Within ML-r2SCAN+rVV10, monoclinic NiPuCs3Se4S4 (space group Pm) is found to have a m_h* of 3.9 m_0.
Within ML-r2SCAN+U, BaLaCoO4 (space group P212121) is found to have a m_h* of 11.5 m_0.
K2SrO2 (space group Pbcn) was studied in ML-r2SCAN+rVV10, where its m_h* equals 8.0 m_0.
Within ML-r2SCAN+rVV10, orthorhombic Al2BeSiO6 (space group Pnma) is found to have a m_h* of 3.3 m_0.
Within ML-r2SCAN+U, monoclinic ordered Al0.125In0.5Ga0.375O2 (space group Pc) is found to have a m_h* of 4.8 m_0.
monoclinic Ac2Te3 (space group C2/m) was studied in ML-r2SCAN+rVV10, where its m_h* equals 0.81 m_0.
tetragonal CdAg2Br4 (space group I-42m) was studied in ML-r2SCAN+rVV10, where its m_h* equals 1.57 m_0.
monoclinic Ga2Hf3Nd2Se7O5 (space group P21/c) was studied in ML-r²SCAN, where its m_h* equals 0.81 m_0.
orthorhombic ScCsLa2S5 (space group Cmc21) was studied in ML-r²SCAN, where its m_h* equals 1.38 m_0.
Within ML-r2SCAN+rVV10, monoclinic MgGeI4 (space group C2/m) is found to have a m_h* of 0.88 m_0.
Within ML-r²SCAN, ZnInAlF6 (space group Imma) is found to have a m_h* of 6.2 m_0.
triclinic C18H12F3SeO3 (space group P-1) was studied in ML-r2SCAN+rVV10, where its m_h* equals 8.2 m_0.
tetragonal HfFr2I2Br4 (space group I4/mmm) was studied in ML-r2SCAN+rVV10, where its m_h* equals 1.42 m_0.
monoclinic Ti2RbCl6 (space group C2/m) was studied in ML-r2SCAN+U+rVV10, where its m_h* equals 7.1 m_0.
tetragonal AuFr2Cl7 (space group I4/mmm) was studied in ML-r2SCAN+rVV10, where its m_h* equals 2.48 m_0.
Within ML-r²SCAN, NiCaZrHfO6 (space group F-43m) is found to have a m_h* of 2.15 m_0.
triclinic SnTlThCsS4 (space group P-1) was studied in ML-r2SCAN+rVV10, where its m_h* equals 1.07 m_0.
hexagonal Re2ZnMg4Sr2N8 (space group P63/mmc) was studied in ML-r²SCAN, where its m_h* equals 1.96 m_0.
triclinic O5H6N4 (space group P-1) was studied in ML-r2SCAN+rVV10, where its m_h* equals 8.4 m_0.
Within ML-r²SCAN, Na2PdP2 (space group Cmcm) is found to have a m_h* of 0.52 m_0.
Within ML-r2SCAN+rVV10, K10Te4As3 (space group P21/c) is found to have a m_h* of 5.8 m_0.
orthorhombic Ba2MgSeS2 (space group Cmc21) was studied in ML-r2SCAN+rVV10, where its m_h* equals 1.47 m_0.
tetragonal TaLi2CsSe4 (space group P-42m) was studied in ML-r2SCAN+rVV10, where its m_h* equals 1.48 m_0.
Within ML-r²SCAN, cubic SrInF3 (space group Fm-3m) is found to have a m_h* of 2.56 m_0.